Crystal  Symmetry  Functional  Formation energy [eV/atom]
B2Ba3Ir7  #65  ML-r2SCAN  -0.20
BeCd  #62  ML-r2SCAN  0.18